Neural-network predictions for known or invented materials (not simulated directly).

ML-r²SCAN+U run on tetragonal Al6Zn2MgO12 (space group I4_1/amd) finished: magnetic moment per atom = 0.000 Bohr magnetons per atom
ML-DFT (r2SCAN) run on monoclinic Ir3O2S4 (space group C2/m) finished: solar absorptance of an opaque sample = 61.1 %
ML-DFT (r2SCAN) run on orthorhombic Pd4GaCo4 (space group Cmmm) finished: ferromagnetic stabilization energy relative to the lowest competing magnetic order = 22 meV per magnetic atom
ML-DFT (r2SCAN) run on tetragonal Al2ZnAuSr (space group I4mm) finished: bulk modulus B = 71 GPa
ML-DFT (r2SCAN) run on NdNi2Al5 (space group Immm) finished: minimum plasma frequency = 4.40 eV
ML-DFT (r2SCAN) run on triclinic Bi2Ir2Mg2Si (space group P1) finished: second-order elastic constant C11 = 155 GPa
ML-DFT (r2SCAN) run on tetragonal Ga3AgPt4Ba2 (space group P-4m2) finished: reflectance at a wavelength of 450 nm = 44.8 %
ML-DFT (r2SCAN) run on cubic PdRuBi6 (space group Pm-3) finished: Poisson's ratio = 0.299